Estimates only: a machine-learned model predicted what each named method would give, and no value below is a calculation or measurement. Some random noise has been added.

For reference, the ML-estimated r2SCAN segregation energy per dopant atom for interstitial Ru at the amorphous Ta0.6Si0.4O2.3/Si(001) interface (remark: an idealized interface; a learned potential made the glass) is about -0.13 eV.
ML-estimated r2SCAN predicts the segregation energy (best interface site versus semiconductor bulk, negative values favour pile-up) for N on a host lattice site in the interfacial region of amorphous Ti0.6Zn0.4O1.6/SiGe(001) (remark: an idealized interface; a learned potential made the glass) to be -1.9 eV.
The short answer is that the ML-estimated r2SCAN+rVV10 relaxed work of adhesion for the Mg(0001)/ζ-Fe2N-type Mo2C(111) junction incorporating Al at 0.42 monolayer coverage (remark: this method has passed no lab check, and failed one on pairs that react) is about 2.4 J/m².
When GaP (F-43m) containing the N-on-P substitution and a single Ti atom replacing Ga as nearest neighbours is treated with ML-estimated HSE06, the defect binding energy (pair and separate parts all uncharged, positive means bound) is 1.97 eV.
